Estimates, from a fitted model

# ML-estimated melting point [kelvin]; ML-estimated volume per atom [Å^3]; ML-estimated Debye temperature θ_D [kelvins]; ML-estimated thermal conductivity k [W/(m K)]; ML-estimated hardness [HV]
HfAs2Pb2F18: 615 14.55 211 0.68 153
YbAg3: 1075 20.4 186 60 157
Ce2(WSe4)3: 1212 26.1 178 1.16 205
MnPd5: 1606 14.88 287 40.2 200
K3LaCl6: 939 32.2 195 1.04 57
LiH2AlS3: 631 18.67 282 2.28 157
Si3Ru7: 1982 13.11 426 10.8 965
RbSn2 (space group Imma, #74): 785 37.4 155 1.13 127